Rough figures, taken from calculations and perturbed at random

compound  symmetry  system  theory  remark  result
monoclinic HfO2  P21/c  N atom at an interstitial site beside Ti at a Hf site  approximate HSE06  Ti_Hf–N_i can rearrange into a lower defect; N_i can rearrange into a lower defect  binding energy (positive if they attract) (between neutral defects) -0.08 eV
Al2O3  R-3c  mobile interstitial Ta, q = +2, corundum, unpaired electrons: 1  approximate HSE06  -  diffusion barrier (along [0 0 1]) 2.73 eV